Surrogate-model predictions

According to ML-predicted r²SCAN+rVV10, the orthorhombic Co₂Si(001)/hexagonal Ti₂AlN(101̄0) interface has a work of separation per unit area of 2.32 J m⁻².

At the ML-predicted r²SCAN+rVV10 level, Fm-3m TiN(100) on Fd-3m MgCu2(111) shows a work of separation per unit area of 1.8 J m⁻².

According to ML-predicted r²SCAN+rVV10, Mo(110) in contact with ZrO₂(111) (baddeleyite structure) (remark: this method failed a lab check: a work of adhesion's change between two substrates) has an interface separation energy of 1.8 J m⁻².

According to ML-predicted r²SCAN+rVV10, the cubic Ni₃Ge(100)/monoclinic ZnWO₄(110) interface (remark: this method failed a lab check: work of separation) has a work of separation per unit area of 1.75 J m⁻².

According to ML-predicted r²SCAN+rVV10, P6/mmm LaZn5(0001) on Fm-3m NaCl(110) (remark: this method failed a lab check: work of separation) has a work of separation per unit area of 0.59 J m⁻².

According to ML-predicted r²SCAN+rVV10, the monoclinic TaTe₂(201̄)/hexagonal Ti₂AlC(0001) interface has a work of separation per unit area of 2.27 J m⁻².

According to ML-predicted r²SCAN+rVV10, F-43m AlSb(110) on P-3m1 BaMg2Bi2(0001) has a work of separation per unit area of 0.65 J m⁻².

At the ML-predicted r²SCAN+rVV10 level, R-3m RbNdS2(10-14) on I-42m Cu2CdGeTe4(001) shows a work of separation per unit area of 0.57 J m⁻².

According to ML-predicted r²SCAN+rVV10, the hexagonal YCo₅(112̄1)/hexagonal Nb₂AlC(0001) interface has a work of separation per unit area of 4.58 J m⁻².

According to ML-predicted r²SCAN+rVV10, Pm-3n Nb3Te(111) on P63/mmc Re(0001) has a work of separation per unit area of 4.14 J m⁻².

At the ML-predicted r²SCAN+rVV10 level, Pm-3m Sc3InN(111) on Pm-3m ZrRh3(111) shows a work of separation per unit area of 4.16 J m⁻².

According to ML-predicted r²SCAN+rVV10, the orthorhombic YScO₃(001)/trigonal Sm₂O₂Se(011̄1) interface has a work of separation per unit area of 1.35 J m⁻².

According to ML-predicted r²SCAN+rVV10, the orthorhombic Ni₃B(010)/cubic CaF₂(111) interface (remark: this method failed a lab check: work of separation) has a work of separation per unit area of 0.87 J m⁻².

According to ML-predicted r²SCAN+rVV10, the orthorhombic Ti₆Ge₅(110)/cubic PtIn₂(111) interface has a work of separation per unit area of 1.84 J m⁻².

According to ML-predicted r²SCAN+rVV10, the cubic Pd₃Sn(100)/hexagonal TiB₂(101̄1) interface has a work of separation per unit area of 3.6 J m⁻².

According to ML-predicted r²SCAN+rVV10, the tetragonal TiAlN₂(001) [rock salt (100)]/tetragonal TlInTe₂(110) interface (remark: this method failed a lab check: work of separation) has a work of separation per unit area of 1.47 J m⁻².

According to ML-predicted r²SCAN+rVV10, the W(100) [Im3̄m]/cubic SrHg(100) interface has a work of separation per unit area of 2.35 J m⁻².

According to ML-predicted r²SCAN+rVV10, the cubic NdTe(100)/cubic InSb(110) interface (remark: this method failed a lab check: work of separation) has a work of separation per unit area of 0.85 J m⁻².

According to ML-predicted r²SCAN+rVV10, the hexagonal Re(0001)/orthorhombic SrY₂O₄(001) interface (remark: this method failed a lab check: work of separation) has a work of separation per unit area of 1.51 J m⁻².

At the ML-predicted r²SCAN+rVV10 level, NiAl(110) on Ti-ended Ti2GaC(0001) (211 MAX structure) (remark: this method has passed no lab check, and failed one on pairs that react) shows an interface separation energy of 4.21 J m⁻².

At the ML-predicted r²SCAN+rVV10 level, the tetragonal Mo₅Si₃(110)/cubic LaMg(111) interface shows a work of separation per unit area of 2.71 J m⁻².

According to ML-predicted r²SCAN+rVV10, the orthorhombic BaSiO₃(001)/tetragonal La₂Pd₂O₅(100) interface has a work of separation per unit area of 0.93 J m⁻².

At the ML-predicted r²SCAN+rVV10 level, R-3m PdCoO2(0001) on I4/mcm Ta2Ni(110) shows a work of separation per unit area of 6.27 J m⁻².

According to ML-predicted r²SCAN+rVV10, the orthorhombic Te₂SO₇(110)/tetragonal ZnF₂(101) interface has a work of separation per unit area of 0.74 J m⁻².